Q: What does ML-r2SCAN+rVV10 give for rhombohedral Ac$_{2}$GeI$_{2}$ [R$\bar{3}$m]?
A: The mean electron effective mass is 0.4 m_e.

Task: estimate the ML-r2SCAN+rVV10 with HSE06 band edges result for a Te antisite on the Cd site (Te$_{Cd}$) in cubic Cd$_{3}$BeTe$_{4}$ [P$\bar{4}$3m] (remark: further charges may be stable).
Answer: transition level above valence band (+1/0) 0.5 eV